Neural-network predictions for known or invented materials (not first-principles results):

With ML-r2SCAN, we obtain for CuNi14AlO16 [Pmmm] a static dielectric constant of 14.0.
With ML-r2SCAN+rVV10 and HSE06, we obtain for BaSrTiF6 [P21, #4] a static dielectric constant of 9.1.
Calculations on CuLu2Ti3O10 [C2/c] with ML-r2SCAN yield a static dielectric constant of 34.9.
With ML-r2SCANh, we obtain for K5Li3Ce8O8(AsO4)8 [P1, #1] a static dielectric constant of 12.7.